Values estimated by a neural network for materials that may not exist (not calculations)

ML-r2SCAN meta-GGA gives the (11-2) surface of SrSn(PO4)2 in C2/m (from the bulk band edges) an ionization potential (IP) of 8.12 eV. ML-HSE06+SOC predicts that In0.875Al0.125As0.0625P0.9375/In0.5625Al0.125Ga0.3125As on In0.43Ga0.57As(001) (remark: this method failed a lab check) has a CBM of In0.5625Al0.125Ga0.3125As relative to In0.875Al0.125As0.0625P0.9375 of -0.35 eV. ML-r2SCAN meta-GGA predicts that Mg2Mo2C in No. 164 has a predicted energy gap of 0.00 eV. ML-r2SCAN+rVV10 gives RbHg3Cl7 in C2/m an effective mass of electrons of 0.50 m_0.